BeZrSe (Cmcm), (010)-oriented surface
functional: ML-r²SCAN+rVV10
surface energy: 0.21 J/m2

Na7SiAgHg4Ge7Se24 (Cc)
functional: ML-HSE
predicted band gap: 2.04 eV

ThFeCl6 (P4122), (210) surface
functional: ML-r²SCAN
surface energy: 0.19 J/m2

Ti3Zn3Cu6Te8S4 (I-4), Ti on S's site
functional: ML-r²SCAN+rVV10 with HSE06 band edges
remark: further charges may be stable
transition level above valence band (+1/0): 0.53 eV